Calculated results with some random noise added

[approximate HSE06] monoclinic hafnium dioxide (P2₁/c), defect pair of a Ta dopant on a Hf site and a Si dopant on a Hf site: binding energy E_b ((Si_Hf-Ta_Hf)⁻ formed from Si_Hf⁻ + Ta_Hf⁰, isolated defects minus complex) = 0.14 eV